Machine-learning estimates, not calculations

Calculations on CuGaTe2(110) with a PbS(110) overlayer with ML-estimated r²SCAN+rVV10 yield a separation work of 0.83 J/m^2. Calculations on monoclinic HfZrO4(10-2) [ferroelectric hafnia (210)] with a TiAl(101) overlayer with ML-estimated r²SCAN+rVV10 (remark: this method failed a lab check: work of separation) yield a separation work of 2 J/m^2. Calculations on LaMg2(110) with a TiAlN2(110) [rock salt (100)] overlayer with ML-estimated r²SCAN+rVV10 yield a separation work of 1.37 J/m^2. With ML-estimated r²SCAN+rVV10, we obtain for CuAlS2(110) with a PtGe2(101) overlayer (remark: this method failed a lab check: work of separation) a separation work of 0.92 J/m^2. Calculations on La4Ti3O12(10-14) with a BaO(100) overlayer with ML-estimated r²SCAN+rVV10 yield a separation work of 0.84 J/m^2. Calculations on ZrMo2(111) with a PrCd(111) overlayer with ML-estimated r²SCAN+rVV10 yield a separation work of 3.78 J/m^2. With ML-estimated r²SCAN+rVV10, we obtain for P4/mmm SrNb4O6(001) on I-43d Y2C3(100) a separation work of 1.77 J/m^2. With ML-estimated r²SCAN+rVV10, we obtain for Nb2GaC(0001) with a SrHg(100) overlayer a separation work of 2.67 J/m^2.